Predictions of a model fitted to DFT for possibly hypothetical materials (not calculations)

With ML-r²SCAN+rVV10, we obtain for orthorhombic RbAuNpO3 (rubidium gold neptunium oxide) (space group Cmcm) a hole mass (along c) of 4.2 m_e.
Calculations on hexagonal Ra3Mn2ZrO9 (radium manganese zirconium oxide) (space group P6_3/mmc) with ML-r²SCAN+U yield a hole mass (along c) of 2.94 m_e.
With ML-r²SCAN+U+rVV10, we obtain for Fr4Mn3Mo3Cl19 (space group P1) a hole mass (along c) of 10.5 m_e.
Calculations on monoclinic K2ZnSiTe4 (space group C2/c) with ML-r2SCAN yield a hole mass (along c) of 1.17 m_e.
With ML-r2SCAN, we obtain for orthorhombic K5LuO4 (potassium lutetium oxide) (space group Pmmn) a hole mass (along c) of 10.6 m_e.
Calculations on N2FeH4 (space group Cmcm) with ML-r2SCAN yield a hole mass (along c) of 3.3 m_e.
With ML-r²SCAN+rVV10, we obtain for orthorhombic BiInTe (bismuth indium telluride) (space group Pnma) a hole mass (along c) of 0.73 m_e.
With ML-r²SCAN+rVV10, we obtain for TlBr2Cl (space group Cm) a hole mass (along c) of 2.13 m_e.
Calculations on orthorhombic Ca4Zr3GeN8 (space group Pna2_1) with ML-r2SCAN yield a hole mass (along c) of 1.63 m_e.
Calculations on tetragonal CdZnSiTe4 (space group I-4) with ML-r2SCAN yield a hole mass (along c) of 0.61 m_e.
With ML-r2SCAN, we obtain for tetragonal MgZnTe2 (magnesium zinc telluride) (space group I-42d) a hole mass (along c) of 0.70 m_e.
Calculations on orthorhombic Li3WO3N (space group Pmn2_1) with ML-r2SCAN yield a hole mass (along c) of 4.9 m_e.
Calculations on BaCoIO6 (space group P312) with ML-r2SCAN yield a hole mass (along c) of 17.8 m_e.
Calculations on orthorhombic LiCaPaS4 (lithium calcium protactinium sulfide) (space group Imma) with ML-r²SCAN+rVV10 yield a hole mass (along c) of 2.01 m_e.
With ML-r2SCAN, we obtain for orthorhombic SrCa3Ge2 (strontium calcium germanide) (space group Pmc2_1) a hole mass (along c) of 0.91 m_e.
Calculations on orthorhombic TlPbAsS4 (space group Pnma) with ML-r²SCAN+rVV10 yield a hole mass (along c) of 2.06 m_e.
With ML-r2SCAN, we obtain for monoclinic SrZnB2O5 (space group C2) a hole mass (along c) of 4.3 m_e.
With ML-r²SCAN+rVV10, we obtain for trigonal W3SI3Cl4 (space group P3m1) a hole mass (along c) of 9.3 m_e.
Calculations on Fe2CoAt6 (space group P-3m1) with ML-r²SCAN+rVV10 yield a hole mass (along c) of 6.9 m_e.
Calculations on triclinic Ca2AuTiF6 (calcium gold titanium fluoride) (space group P-1) with ML-r²SCAN+U yield a hole mass (along c) of 7.0 m_e.
Calculations on Lu3CuGeTe7 (space group P63) with ML-r²SCAN+rVV10 yield a hole mass (along c) of 1.21 m_e.
Calculations on tetragonal Fr2MgBr2Cl2 (space group I4/mmm) with ML-r²SCAN+rVV10 yield a hole mass (along c) of 6.8 m_e.
With ML-r2SCAN, we obtain for monoclinic Pu4ZrTiO12 (plutonium zirconium titanium oxide) (space group Cc) a hole mass (along c) of 10.1 m_e.
Calculations on triclinic Li4AcSi8B3N16 (space group P-1) with ML-r2SCAN yield a hole mass (along c) of 2.48 m_e.
Calculations on rhombohedral NaRbSn2Cl6 (sodium rubidium tin chloride) (space group R3) with ML-r²SCAN+rVV10 yield a hole mass (along c) of 0.94 m_e.
With ML-r2SCAN, we obtain for hexagonal Cr(ClO4)3 (space group P6_3/m) a hole mass (along c) of 10.6 m_e.
With ML-r²SCAN+U, we obtain for orthorhombic Ba2LuMoO6 (barium lutetium molybdenum oxide) (space group Immm) a hole mass (along c) of 3.8 m_e.
With ML-r²SCAN+U, we obtain for orthorhombic Ca2BiNbO6 (calcium bismuth niobium oxide) (space group Cmc2_1) a hole mass (along c) of 2.20 m_e.
With ML-r²SCAN+rVV10, we obtain for Cs2NaGaSb2 (space group Ibam) a hole mass (along c) of 0.85 m_e.
With ML-r²SCAN+rVV10, we obtain for rhombohedral YAsSe3 (space group R3m) a hole mass (along c) of 0.59 m_e.
With ML-r²SCAN+rVV10, we obtain for orthorhombic BaLaAgTeSe2 (space group Cmcm) a hole mass (along c) of 1.29 m_e.
Calculations on trigonal NaCaP4O6 (space group P-3m1) with ML-r2SCAN yield a hole mass (along c) of 6.9 m_e.